Rough figures, taken from calculations and perturbed at random

With approximate HSE06, we obtain for migration of interstitial arsenic in SnO2 (P42/mnm) (rutile, charge +5) a migration barrier (along [0 0 1]) of 0.95 eV.
With approximate r2SCAN, we obtain for Cl on interstitial sites carrying total charge +1 in ZrSiO4 (zircon-type) a migration barrier (along [0 0 1]) of 0.27 eV.
Calculations on interstitial C with charge -2 in LaAlO3 (R-3c) (rhombohedral) with approximate HSE06 yield a kinetic barrier to long-range diffusion (in all three dimensions) of 2.34 eV.
With approximate HSE06, we obtain for the 0 state of Pd interstitial in bixbyite Y2O3 a rate-limiting migration barrier (in all three dimensions) of 0.16 eV.
Calculations on mobile interstitial C carrying total charge -2 in rhombohedral LiTaO3 with approximate r2SCAN (remark: The lowest form's or the saddle's largest moves, in the smaller cell and then in HSE06, add up to over 0.8 Å, so HSE06's value is less sure) yield an energy barrier for diffusion (excluding formation) (in all three dimensions) of 0.87 eV.
Calculations on Ga(i) in charge state +1 in WSe2 (P63/mmc) (bulk 2H) with approximate r2SCAN (remark: r2SCAN's barrier changed by -0.13 eV from the smaller supercell to the larger, so it may not be converged in the cell's size) yield a rate-limiting migration barrier (within the (0 0 1) plane) of 1.35 eV.
With approximate r2SCAN, we obtain for interstitial P atoms in charge state -1 in YF3 (Pnma) (orthorhombic) a diffusion barrier (along [0 1 0]) of 1.5 eV.
Calculations on the 0 state of Zn on interstitial sites in MoS2 (bulk 2H) with approximate HSE06 yield a rate-limiting migration barrier (within the (0 0 1) plane) of 1.15 eV.